# Output of a DFT surrogate for known or invented materials (not simulated directly)

Compound & Symmetry & Theory & Volume-specific absorption cross-section σ$_{abs}$/V of a small sphere in H₂O (400–700 nm) [μm²/μm³] \\
\hline
Ca2Au2Al & C2/c & ML-r2SCAN meta-GGA & 34.4 \\
scandium iron chromium germanide (ScFeCrGe$_{2}$) & I-4m2 & ML-r2SCAN meta-GGA & 14.4 \\
intermetallic TiSn$_{6}$Bi$_{2}$ & C2/m & ML-r²SCAN+rVV10 & 8.66 \\
In3Ga2Sb4 & C2/m & ML-r²SCAN+rVV10 & 8.97 \\